Estimates from a network trained on simulations:

Y₃Cd₂MnS₈ (yttrium cadmium manganese sulfide) [R3̄m, #166]; ML-r2SCAN; plasma frequency ω_p 1.02 eV
Ca4Sb5Ni2 [P2/m]; ML-r2SCAN; plasma frequency ω_p 3.47 eV
Bi4CO3 [P2/c]; ML-r2SCAN; plasma frequency ω_p 3.65 eV
Ba-Zr-In compound BaZr₂In [Pmmn, #59]; ML-r²SCAN, from the Fermi surface; average plasma frequency 2.30 eV
ScTa8Fe6B9 [R-3m]; ML-r2SCAN; plasma frequency ω_p 2.02 eV
Y-Zn-Ru compound Y₂ZnRu [P4/mmm, #123]; ML-r2SCAN; plasma frequency ω_p 4.65 eV
Zr₄YSnN₂ (zirconium yttrium tin nitride) [P6̄m2, #187]; ML-r2SCAN; plasma frequency ω_p 3.56 eV
Ba-Pt-Ga compound BaPt₃Ga [Imma, #74]; ML-r2SCAN; plasma frequency ω_p 3.30 eV
Mn4SiSbN2 [P-6m2]; ML-r2SCAN; plasma frequency ω_p 2.95 eV
YGa₂Ge₂ (yttrium gallium germanide) [P3̄m1, #164]; ML-r²SCAN, from the Fermi surface; average plasma frequency 5.00 eV
Hf₃TaO₈ (hafnium tantalum oxide) [R3̄m, #166]; ML-r²SCAN+rVV10; plasma frequency ω_p 1.83 eV
Sc-Ga-Cu-Ag compound Sc₁₁Ga₄CuAg [P1̄, #2]; ML-r2SCAN; plasma frequency ω_p 1.36 eV
MnNbVSe₄ (manganese niobium vanadium selenide) [Cm, #8]; ML-r2SCAN; plasma frequency ω_p 0.57 eV
Zr-Co compound Zr₃Co₂ [C2/m, #12]; ML-r2SCAN; plasma frequency ω_p 2.42 eV
Mn-Sn compound Mn₂Sn [Ccce, #68]; ML-r2SCAN; plasma frequency ω_p 2.71 eV
ZnSiBiSb [R3m]; ML-r²SCAN+rVV10, from the Fermi surface; average plasma frequency 2.20 eV